{"formula": "Ga3YB3N7", "sg": "P2", "xc": "ML-DFT-r2SCAN", "static dielectric constant": 11.2}